Estimates, from a fitted model

For each compound: ML-estimated bulk modulus [GPa]; ML-estimated Debye temperature Θ_D [kelvin]; ML-estimated enthalpy of formation [eV per atom]; ML-estimated highest optical mode frequency [cm⁻¹]; ML-estimated mean atomic volume [Å³]
NiCr, 190, 523, 0.02, 260, 11.5
IN, 10.0, 120, 0.57, 1100, 28
TiRu4P12 (Im-3), 178, 585, -0.61, 500, 14.7
ScAlO2.99Pd0.01, 223, 808, -3.70, 730, 9.3
BMoPd, 264, 437, -0.33, 600, 11.8
Ru2P3 (P63/mmc), 197, 555, -0.58, 500, 14.3
V2GaC, 191, 592, -0.49, 680, 12.0
BiSnO3, 132, 343, -1.57, 660, 14.2
Al4Cu, 94, 458, -0.13, 350, 15.9
CoLa2N3, 129, 374, -1.17, 660, 14.8
Ta4H4S6BrN, 53, 256, -0.92, 1800, 15.6
Co1.2Fe1.8N1.1, 189, 424, -0.13, 640, 10.2
Ca0.98Sr0.02CO3, 70, 493, -2.53, 1500, 11.9
cobalt indate (Fd-3m), 176, 422, -1.75, 640, 12.4
CaBr2O6, 30.0, 280, -0.78, 840, 15.4
TeF, 22.4, 175, -1.22, 360, 22